Surrogate-model predictions

Within estimated r²SCAN+rVV10, Cmcm LaRh(001) on Pbcn FeAl3Si2(001) is found to have an interfacial work of separation of 3.23 J/m². P6/mmm AlB2(0001) on Fd-3m Si(111) was studied in estimated r²SCAN+rVV10 (remark: this method failed a lab check: work of separation), where its interfacial work of separation equals 2.18 J/m². a ThIr5(10-10)/NaInS2(10-14) stack was studied in estimated r²SCAN+rVV10 (remark: this method failed a lab check: work of separation), where its interfacial work of separation equals 1.91 J/m². Within estimated r²SCAN+rVV10, an ErMg(100)/Zr3O(10-11) stack is found to have an interfacial work of separation of 2.61 J/m². R-3m Cs2O(0001) on I4/mmm Sr4P2O(101) was studied in estimated r²SCAN+rVV10, where its interfacial work of separation equals 0.41 J/m². a HoMg(100)/Ti3O(10-10) stack was studied in estimated r²SCAN+rVV10, where its interfacial work of separation equals 2.71 J/m². a BiInO3(100)/RbHoO2(10-11) stack was studied in estimated r²SCAN+rVV10, where its interfacial work of separation equals 1.06 J/m². I4/mcm Ta2Ni(110) on Pm-3m FeCo(110) was studied in estimated r²SCAN+rVV10, where its interfacial work of separation equals 5.06 J/m².